Task: estimate the ML-r2SCAN+rVV10 with HSE06 band edges result for a trigonal Ta2C(0001)/monoclinic LaTaO4(011) stack (remark: this method failed a lab check).
Answer: p-type Schottky barrier height 4.35 eV

Q: What does ML-r²SCAN give for Y2IrPd3Sb4 in P-4m2?
A: The real relative permittivity (n² − k²) at 633 nm is -0.2.

Q: What does ML-r²SCAN give for SrCo2B2 in I4/mmm?
A: The ρ_calc is 5.58 g/cc.

Q: What does ML-r²SCAN give for V_Ge^{0} in Ni5GeP in P4/mmm (Ge-rich growth conditions)?
A: The unrelaxed formation energy E_f is 2.38 eV.

Q: What does ML-r2SCAN+U give for CaMgPtS4 in Imma?
A: The elastic constant C33 is 99 GPa.

Task: estimate the ML-r²SCAN result for ScHfPtRh in F-43m.
Answer: L* value 69.9

Task: estimate the ML-r²SCAN result for Ho4Co9Ni4Ag3 in I4mm.
Answer: ε2^inter(1.5 eV) 29.5

Q: What does ML-r2SCAN+U give for NiMoSiO6 in Cc?
A: The energy advantage of parallel spin alignment over the best alternative arrangement is -4 meV per magnetic atom.

Task: estimate the ML-r²SCAN result for BaRaZn2F8 in P21 (at a temperature of 300 K).
Answer: lattice contribution to the thermal conductivity with 100 nm grains 0.80 W/(m·K)

Q: What does ML-r2SCAN shifted to the HSE06 gap give for Cs3(O2)F2 in Immm?
A: The direct-transition absorption onset at α = 10 × 10⁴ cm⁻¹ is 6.12 eV.

Q: What does ML-HSE06+SOC give for the InxGa1−xAs (x = 0.5)/In0.8125Al0.1875As0.9375Sb0.0625 interface, coherently strained to (001)-oriented GaSb?
A: The estimated Eg(first layer) is 0.268 eV.

Task: estimate the ML-r²SCAN result for Ba8PdPt2Sr in P2/m.
Answer: E_coh (SOC) 3.17 eV per atom

Task: estimate the ML-r²SCAN result for BaSnW2O8 in C2/m.
Answer: electronic polarisability 23.1 Å³ per formula unit

Task: estimate the ML-r2SCAN+rVV10 shifted to the HSE06 gap result for MnH3C2O2Cl2 in P-1.
Answer: direct-transition absorption onset at α = 10 × 10⁴ cm⁻¹ 5.58 eV

Q: What does ML-r2SCAN+rVV10 shifted to the HSE06 gap give for N16H17ClO4 in P-1?
A: The long-wavelength index of refraction is 1.66.

Task: estimate the ML-r²SCAN result for V_N^{0} in AlNb2N3 in R-3m.
Answer: M_tot(with vacancy) − M_tot(pristine) 0.001 Bohr magnetons